ML estimates for known or invented materials (not first-principles results):

We ran ML-DFT (r2SCAN) on praseodymium zirconium oxide (Pr2ZrO5) in Pnma, No. 62 (at 300 K) and found that its frequency at which the normalised accumulated lattice thermal conductivity reaches 90% is 155 1/cm.

When NiCu2Ca3I4O10 in I4/mmm, No. 139 (at 300 K) is calculated with ML-r2SCAN+rVV10, the frequency at which the normalised accumulated lattice thermal conductivity reaches 90% is 212 1/cm.

When RhI3 in P-31m (at 300 K) is calculated with ML-r2SCAN+rVV10, the frequency at which the normalised accumulated lattice thermal conductivity reaches 90% is 73.1 1/cm.

When hafnium rhodium antimonide (HfRhSb) in F-43m, No. 216 (at 300 K) is calculated with ML-DFT (r2SCAN), the frequency at which the normalised accumulated lattice thermal conductivity reaches 90% is 148 1/cm.

We ran ML-r2SCAN+rVV10 on RbLaCdSe3 in Cmcm (at 300 K) and found that its frequency at which the normalised accumulated lattice thermal conductivity reaches 90% is 106 1/cm.

We ran ML-DFT (r2SCAN) on BaPdC2O6 in R-3, No. 148 (at 300 K) and found that its frequency at which the normalised accumulated lattice thermal conductivity reaches 90% is 141 1/cm.

When copper manganese telluride (Cu3MnTe4) in P-43m, No. 215 (at 300 K) is calculated with ML-r2SCAN+rVV10, the frequency at which the normalised accumulated lattice thermal conductivity reaches 90% is 55.9 1/cm.

We ran ML-r2SCAN+rVV10 on LaAlTe2 in Pm (at 300 K) and found that its frequency at which the normalised accumulated lattice thermal conductivity reaches 90% is 104 1/cm.

When potassium lanthanum bismuth sulfide (K4La3BiS8) in P2_1/c, No. 14 (at 300 K) is calculated with ML-r2SCAN+rVV10, the frequency at which the normalised accumulated lattice thermal conductivity reaches 90% is 114 1/cm.

When LaAgSe2 in P212121 (at 300 K) is calculated with ML-DFT (r2SCAN), the frequency at which the normalised accumulated lattice thermal conductivity reaches 90% is 93 1/cm.

When BaMgBe2(BO3)2F2 in P-3 (at 300 K) is calculated with ML-DFT (r2SCAN), the frequency at which the normalised accumulated lattice thermal conductivity reaches 90% is 453 1/cm.

We ran ML-r2SCAN+rVV10 on cadmium hafnium sulfide (Cd2Hf3S8) in C2/m, No. 12 (at 300 K) and found that its frequency at which the normalised accumulated lattice thermal conductivity reaches 90% is 92 1/cm.

When TbCl2F in C2/c (at 300 K) is calculated with ML-DFT (r2SCAN), the frequency at which the normalised accumulated lattice thermal conductivity reaches 90% is 167 1/cm.

When scandium telluride (Sc2Te3) in Fddd, No. 70 (at 300 K) is calculated with ML-DFT (r2SCAN), the frequency at which the normalised accumulated lattice thermal conductivity reaches 90% is 82 1/cm.

We ran ML-DFT (r2SCAN) on Y2Ga3Si2Cl3O10 in C2/c (at 300 K) and found that its frequency at which the normalised accumulated lattice thermal conductivity reaches 90% is 186 1/cm.

We ran ML-DFT (r2SCAN) on Cu2CSe3 in Cmc21 (at 300 K) and found that its frequency at which the normalised accumulated lattice thermal conductivity reaches 90% is 74.0 1/cm.

When potassium cadmium chloride (KCdCl3) in P6_3/mmc, No. 194 (at 300 K) is calculated with ML-r2SCAN+U+rVV10, the frequency at which the normalised accumulated lattice thermal conductivity reaches 90% is 163 1/cm.

We ran ML-DFT (r2SCAN) on Be2RbB5C12 in Fmm2, No. 42 (at 300 K) and found that its frequency at which the normalised accumulated lattice thermal conductivity reaches 90% is 536 1/cm.

We ran ML-DFT (r2SCAN) on Ca2Fe2OSe2F2 in C2 (at 300 K) and found that its frequency at which the normalised accumulated lattice thermal conductivity reaches 90% is 189 1/cm.

We ran ML-r2SCAN+U on BaSr3V11O30 in Pmm2 (at 300 K) and found that its frequency at which the normalised accumulated lattice thermal conductivity reaches 90% is 329 1/cm.

When rubidium actinium plutonium oxide (Rb2AcPuO6) in Fm-3m, No. 225 (at 300 K) is calculated with ML-r2SCAN+U, the frequency at which the normalised accumulated lattice thermal conductivity reaches 90% is 248 1/cm.

When AgMg2CsTeSe4 in R3m, No. 160 (at 300 K) is calculated with ML-r2SCAN+rVV10, the frequency at which the normalised accumulated lattice thermal conductivity reaches 90% is 114 1/cm.

When Ba2Si3O8 in P2_1/c, No. 14 (at 300 K) is calculated with ML-DFT (r2SCAN), the frequency at which the normalised accumulated lattice thermal conductivity reaches 90% is 421 1/cm.

When rubidium tin arsenide (Rb2SnAs2) in Ibam, No. 72 (at 300 K) is calculated with ML-r2SCAN+rVV10, the frequency at which the normalised accumulated lattice thermal conductivity reaches 90% is 119 1/cm.

We ran ML-DFT (r2SCAN) on bismuth copper oxide (Bi3CuO6) in P2/m, No. 10 (at 300 K) and found that its frequency at which the normalised accumulated lattice thermal conductivity reaches 90% is 218 1/cm.

We ran ML-DFT (r2SCAN) on BeSO3 in P2_1/m, No. 11 (at 300 K) and found that its frequency at which the normalised accumulated lattice thermal conductivity reaches 90% is 294 1/cm.

We ran ML-DFT (r2SCAN) on potassium gold aluminum oxide (KAuAl2O4) in P-6m2, No. 187 (at 300 K) and found that its frequency at which the normalised accumulated lattice thermal conductivity reaches 90% is 382 1/cm.

When indium fluoride (InF3) in Pnma, No. 62 (at 300 K) is calculated with ML-DFT (r2SCAN), the frequency at which the normalised accumulated lattice thermal conductivity reaches 90% is 194 1/cm.

When potassium cadmium iodide (K4CdI6) in I-42d, No. 122 (at 300 K) is calculated with ML-r2SCAN+rVV10, the frequency at which the normalised accumulated lattice thermal conductivity reaches 90% is 54.6 1/cm.

When silver manganese indium sulfide (AgMn2InS4) in I-42m, No. 121 (at 300 K) is calculated with ML-DFT (r2SCAN), the frequency at which the normalised accumulated lattice thermal conductivity reaches 90% is 103 1/cm.

When ZnGa2Se4 in I-4 (at 300 K) is calculated with ML-r2SCAN+rVV10, the frequency at which the normalised accumulated lattice thermal conductivity reaches 90% is 79 1/cm.

When indium gallium iron fluoride (InGa2Fe3F18) in P-1, No. 2 (at 300 K) is calculated with ML-DFT (r2SCAN), the frequency at which the normalised accumulated lattice thermal conductivity reaches 90% is 205 1/cm.